GeO$_2$–Al$_2$O$_3$ glass (85.7 mol% GeO$_2$, 14.3 mol% Al$_2$O$_3$) by ML-r2SCAN+rVV10 (remark: a learned potential made the glass) => tensile modulus 59 GPa
Ge$_{28}$Sb$_{26}$Se$_{25}$S$_{21}$ glass (at.%) by ML-r2SCAN+rVV10 (remark: a learned potential made the glass) => tensile modulus 27 GPa